Rough figures, taken from calculations and perturbed at random

approximate HSE06 predicts that Ga on As's site next to Te on As's site in zinc-blende GaAs has a transition level below conduction band (0/-1) of 0.29 eV.